Estimates for ideal, clean interfaces

Q: What does ML-estimated r2SCAN+rVV10 give for a film of Mo3Si(100) on TiGa3(101)?
A: The work of separation is 3.66 J/m².

Q: What does ML-estimated r2SCAN+rVV10 give for a film of Ir(111) on SiO2(110) (I-42d) (remark: this method failed a lab check: work of separation)?
A: The work of separation is 1.79 J/m².

Task: estimate the ML-estimated r2SCAN+rVV10 result for Cmcm TiSi2(010) on Pnma SrSnO3(010) (remark: this method failed a lab check: work of separation).
Answer: work of separation 2.57 J/m²

Q: What does ML-estimated r2SCAN+rVV10 give for Be(0001) on Mo2N(101) (anti-anatase structure) (remark: this method has passed no lab check, and failed one on pairs that react)?
A: The work of separation is 3.44 J/m².

Q: What does ML-estimated r2SCAN+rVV10 give for P4132 Ta3Al2C(100) on Pm-3m FeNi3(100)?
A: The work of separation is 4.6 J/m².

Q: What does ML-estimated r2SCAN+rVV10 give for a film of NdHg(111) on InSb(111)A (remark: this method failed a lab check: work of separation)?
A: The work of separation is 1.8 J/m².

Q: What does ML-estimated r2SCAN+rVV10 give for a film of InBi(102) on NbPd3(112)?
A: The work of separation is 2.03 J/m².

Task: estimate the ML-estimated r2SCAN+rVV10 result for Fm-3m Ca(100) on Fd-3m Si(111) (remark: this method failed a lab check: work of separation).
Answer: work of separation 2.65 J/m²

Q: What does ML-estimated r2SCAN+rVV10 give for a film of Gd2BiO2(101) on PbI2(0001) [4H polytype] (remark: this method failed a lab check: work of separation)?
A: The work of separation is 0.31 J/m².

Task: estimate the ML-estimated r2SCAN+rVV10 result for Fm-3m Co2MnGa(110) on P-6m2 WC(10-10).
Answer: work of separation 4.55 J/m²

Task: estimate the ML-estimated r2SCAN+rVV10 result for a film of TiNiSn(110) on trigonal SiO2(10-11).
Answer: work of separation 2.38 J/m²

Task: estimate the ML-estimated r2SCAN+rVV10 result for a film of Pt3Si(10-1) on Ni3Si(110).
Answer: work of separation 3.86 J/m²

Q: What does ML-estimated r2SCAN+rVV10 give for Fm-3m Ir(100) on Fm-3m HfB12(100)?
A: The work of separation is 6.13 J/m².

Task: estimate the ML-estimated r2SCAN+rVV10 result for a film of Ti3O(10-10) on Ir(100).
Answer: work of separation 5.79 J/m²

Task: estimate the ML-estimated r2SCAN+rVV10 result for a film of TiSe2(0001) on PdCoO2(01-12).
Answer: work of separation 0.73 J/m²

Q: What does ML-estimated r2SCAN+rVV10 give for a film of HfB2(0001) on Rh2P(111)?
A: The work of separation is 4.24 J/m².